triclinic Br2H8Mn6O3 (P-1) | ML-r2SCAN with spin–orbit coupling | conduction-band spin-splitting coefficient α 0.0000 eV Å
triclinic C26H10N4S4 (P-1) | ML-r2SCAN with spin–orbit coupling | conduction-band spin-splitting coefficient α 0.0000 eV Å
orthorhombic AsBaF10Gd (Pnma) | ML-r2SCAN with spin–orbit coupling | conduction-band spin-splitting coefficient α 0.0000 eV Å
orthorhombic OSeSn (I212121) | ML-r2SCAN with spin–orbit coupling | conduction-band spin-splitting coefficient α 0.1065 eV Å
trigonal AlMoO3 (P-31m) | ML-r2SCAN with spin–orbit coupling | conduction-band spin-splitting coefficient α 0.0000 eV Å
triclinic GaHMg2O14P4 (P-1) | ML-r2SCAN with spin–orbit coupling | conduction-band spin-splitting coefficient α 0.0000 eV Å
Cs2Rb3Br3Cl2 (R-3m) | ML-r2SCAN with spin–orbit coupling | conduction-band spin-splitting coefficient α 0.0000 eV Å
RaTaF7 (P21/m) | ML-r2SCAN with spin–orbit coupling | conduction-band spin-splitting coefficient α 0.0000 eV Å